This document contains no calculations or measurements, only machine-learned estimates of what each named method would give. Some random noise has been added.

Within ML-DFT (r2SCAN), the segregation energy (energy change on moving the dopant from inside the semiconductor to its most stable interface site) for Te substituting for Si at the interface that Si(111) forms with LaGe (relaxed from COD 7222537) (remark: an idealized interface) comes to -1.7 eV.
For reference, the ML-hybrid DFT (HSE06) interstitial trapping energy for Zr at an interstitial site bound to the As3V complex in diamond cubic Si (remark: all defects neutral) is 2.47 eV.
Result for Na at the Al position neighboring Ag at the Al position (Na_Al–Ag_Al) in rhombohedral lanthanum aluminium oxide, ML-hybrid DFT (HSE06) level, E_b (neutral defects, energy released on pairing): about -0.21 eV.
Within ML-DFT (r2SCAN), the work of adhesion (energy per area to part the interface into relaxed surfaces, leaving the impurity where the energy is lower) for Ag(111)/orthorhombic perovskite-structured LaInO3(010) with 4.9 atoms/nm² of N between film and substrate (remark: not checked against measurements) comes to 0.8 J m⁻².
The short answer is that the ML-DFT (r2SCAN) relaxed work of adhesion for a layer of Sb(0001) on a substrate of C-terminated ζ-Fe2N-structured W2C(110) with 0.38 ML of P sandwiched between them (remark: not checked against measurements) is about 0.5 J m⁻².
The segregation energy per dopant atom that ML-DFT (r2SCAN) assigns to the F_i defect at the interface of HfAl3 on Ge(110) (remark: an idealized interface) is -1.8 eV.
The E_bind for neutral pair from neutral constituents (> 0 is attractive) obtained with ML-hybrid DFT (HSE06) for a pair made of a Ti interstitial defect and a substitutional Mo dopant in α-Ge is about 2.09 eV.
[ML-DFT (r2SCAN)] The film-substrate work of separation (including relaxation, with the impurity remaining on the surface where it is more stable) for a layer of Ti(0001) on a substrate of rutile-structured ZnF2(100) with 13.7 atoms of B per square nanometre sandwiched between them (remark: not checked against measurements) is 0.8 J m⁻².
In ML-hybrid DFT (HSE06), the binding energy (neutral defects, positive if bound) associated with F on Sb's site next to interstitial Au in zinc-blende GaSb (F-43m) is 2.52 eV.
The ML-hybrid DFT (HSE06) number for the binding energy (positive if they attract) (between neutral defects) of a pair made of an Au interstitial and a Fe interstitial (Au_i–Fe_i) in zincblende BN is 3.0 eV.
Here the pairing energy (neutral defects, energy released on pairing) for Ba on Al's site next to interstitial H in zinc-blende AlAs (F-43m) is given by ML-hybrid DFT (HSE06) as 2.3 eV.
Density functional theory with ML-r2SCAN+rVV10 puts the work of separation (relaxed, with the impurity staying on whichever surface gives the lower energy) for Fe(110)/monoclinic tungsten trioxide-structured WO3(001) with 7.4e14 O atoms per square centimetre between film and substrate (remark: this method failed a lab check: a work of adhesion's change between two substrates) at 0.8 J m⁻².
For Cd(0001) on B-terminated aluminium diboride-structured AlB2(0001) with C at a dose of 3.7e14 cm^-2 trapped beneath the film (remark: this method has passed no lab check, and failed one on pairs that react), we find the ML-r2SCAN+rVV10 relaxed separation work (lower of the values for leaving the impurity on the film or on the substrate) to be 0.98 J m⁻².
Based on ML-DFT (r2SCAN), the segregation energy (dopant energy at the best interface site minus that inside the semiconductor) for Sn on a host lattice site at the interface between Ag and Ge(111) (remark: an idealized interface) is estimated at -0.6 eV.
For reference, the ML-hybrid DFT (HSE06) binding energy (positive if they attract) (between neutral defects) for the (Te_{As}–C_{As}) defect complex in AlAs is 2.0 eV.
With the ML-hybrid DFT (HSE06) functional, the association energy (positive = bound) for neutral pair from neutral constituents for the Nb-C pair (Nb(i)–C(i)) in zinc-blende Si0.5Ge0.5 (F-43m, atomically ordered alloy) works out to 1.8 eV.
Note on C on Si's site next to W on Si's site in zinc-blende SiGe (F-43m, an ordered alloy): Eb (energy cost of separating the pair) for neutral pair from neutral constituents with ML-hybrid DFT (HSE06) is -0.3 eV.
